# A fitted model's guesses for real and hypothetical materials

With ML-r2SCAN+U, we obtain for Mn3Ni21Mo8O40 in R-3m a density of 6.17 g/cm³. Calculations on an Au dopant on a Pb site (Au_Pb) in PbPtBr6 in C2/c with ML-r2SCAN+rVV10, against HSE06's band edges yield a defect's deepest level, from the nearer band edge of 1.10 eV. With ML-r2SCAN meta-GGA, we obtain for MgSiMoO6 in P-1 a net magnetic moment of 0.000 μB/atom. With ML-r2SCAN meta-GGA, we obtain for TiCrRhCu in F-43m a reflectance (450 nm) of 51.9 %. With ML-r2SCAN meta-GGA, we obtain for Mg15Zr4Sc3Ru3 in I4/mmm a Debye temperature of 379 K. With ML-r2SCAN meta-GGA, we obtain for CaTiP4O12 in Fdd2 a largest thickness coupling k2 of 1.51 %. With ML-r2SCAN with HSE06 band edges, we obtain for a Sr dopant on an Ag site (Sr_Ag) in Ag3AuSe2 in I4_132 (under the most favorable growth conditions for the defect) (remark: further charges may be stable) a formation energy with Fermi level at valence band top (charge +1) of 0.48 eV. Calculations on Co5Zr2 in I4/mmm with ML-r2SCAN meta-GGA yield an interband ε2 (0.5 eV) of 60. With ML-r2SCAN meta-GGA, we obtain for Sr3Ir5Cu2 in P4/mbm a resistivity times mean free path of 26.4 ×10⁻¹⁶ Ω m². Calculations on MgNb2O3(AsO4)2 in R-3c with ML-r2SCAN meta-GGA yield a cohesive energy of 5.43 eV/atom. With ML-r2SCAN+rVV10, we obtain for Ir(001) on YF3(111) (β-YF3 structure) a spacing of 2.00 Å. Calculations on EuY2In3O9 in Cmce with ML-r2SCAN meta-GGA yield a predicted gap slope with log volume of -1.36 eV.